* amorphous Ge15Si9Se76: ML-r2SCAN+D3 (remark: a learned potential made the glass) formation energy E_f -0.18 eV atom⁻¹
* a-Al-Si-O-N (cation ratio Al:Si = 64:36, N/(N+O) = 0.2): ML-DFT-r2SCAN (remark: a learned potential made the glass) formation energy E_f -2.62 eV atom⁻¹
* a-Si–Sb–Se–S (10 at.% Si, 11 at.% Sb, 44 at.% Se and 35 at.% S): ML-r2SCAN+D3 (remark: a learned potential made the glass) formation energy E_f -0.19 eV atom⁻¹
* a-Si-Y-O-N (cation ratio Si:Y = 81:19, N/(N+O) = 0.1): ML-DFT-r2SCAN (remark: a learned potential made the glass) formation energy E_f -2.84 eV atom⁻¹